Q: What does ML-r²SCAN+rVV10 give for VFe2Te8PdAu2 [P1]?
A: The first-moment Debye temperature is 228 K.

Q: What does ML-r2SCAN give for KNaHf3SiNiO10 [P-1]?
A: The first-moment Debye temperature is 704 K.

Task: estimate the ML-r2SCAN result for MoSO4 [P21/m, #11].
Answer: first-moment Debye temperature 867 K

Q: What does ML-r²SCAN+U+rVV10 give for Fe3Rb2K4Br12 [P-1, #2]?
A: The first-moment Debye temperature is 189 K.